Machine-learning estimates, not calculations

surrogate r²SCAN+rVV10 run on P42/n Hf3Ge(110) on Pm-3m ZrIr3(110) finished: work of separation W_sep = 6.5 J/m^2
surrogate r²SCAN+rVV10 run on Li (110) on top of MnP-type NiGe (210) (remark: this method has passed no lab check, and failed one on pairs that react) finished: work of separation W_sep = 2.1 J/m^2
surrogate r²SCAN+rVV10 run on Au(001) on C-ended Ti3AlC(111) (antiperovskite structure) (remark: this method has passed no lab check, and failed one on pairs that react) finished: work of separation W_sep = 3 J/m^2
surrogate r²SCAN+rVV10 run on Ru (10-10) [P6_3/mmc] deposited on NbRh3 (100) [Pm-3m] finished: work of separation W_sep = 5.8 J/m^2